Estimates, from a fitted model

For each compound: ML-estimated bandgap [eV]; ML-estimated θ_D [kelvin]; ML-estimated formation enthalpy per atom [eV/atom]; ML-estimated bulk modulus [GPa]
SnTe₃ | 0.51 149 -0.17 27.0
Cd₀.₇₅In₂.₁Ag₀.₂Te₃.₈₄S₀.₁₆ | 0.94 161 -0.42 28.7
Cs₂AgSbBr₁.₁₂I₄.₈₈ | 1.97 122 -0.99 18.3
Na2TiAg2S4 | 2.07 231 -0.99 33.5
Ba₄LiGa₅Te₁₂ | 1.28 166 -1.08 26.4
As₀.₀₃P₀.₉₇ (#64) | 0.32 300 -0.04 26.7
ErSbS₄ | 1.88 238 -1.06 45.7
K₂Ni₀.₆Cu₂.₄Se₄ | 0.79 189 -0.62 30.9
Ba₆PtO₈ | 2.28 282 -2.53 86
ScNbPb₁.₈₈Mn₀.₁₂O₆ | 2.82 350 -2.51 120
In₀.₉₅Al₀.₀₅Sb | 0.31 207 -0.15 47.2
SrLaClO₂ (#63) | 5.20 314 -3.38 72
Sb₀.₁₃₆Fe₀.₀₃₄ZrSe₂ | 0.67 225 -1.43 48.4
Ba(AsO3)2 | 5.01 413 -2.03 91
Yb₁.₈Ho₀.₂CdS₄ (#227) | 2.42 235 -1.74 72
YbS₀.₂Te₀.₈ | 1.46 196 -1.88 49.3
Na₂In₂SiTe₆ | 1.76 140 -0.55 18.7
La₅Cu₅.₃₈₀₅Ag₀.₉₄₉₅S₇O₄ | 2.21 305 -1.96 84
ZnW₀.₄₄Mo₀.₅₆O₄ | 3.47 345 -2.01 99
Sr₆Re₂ON₆ | 1.06 300 -1.18 79
Mg₄Ag₂Bi₂Se₇S | 1.16 225 -0.82 55
BSi₀.₀₃P₀.₉₇ | 2.14 933 -0.54 167
SbTa₃O₉ | 3.54 389 -2.74 130
Sr₀.₀₄Eu₀.₉₆Cd₂P₂ | 1.24 261 -0.76 58